ML estimates for possibly hypothetical materials (not first-principles results).

ML-DFT-HSE06 run on amorphous Ge35Si46S19 (at.%) (remark: a learned potential made the glass) finished: predicted gap without tail states = 1.84 eV
ML-DFT-r2SCAN run on monoclinic Ag2MgSiSe4 in Pc, neutral missing Se atom (V_Se), Se-rich conditions finished: formation energy = 2.41 eV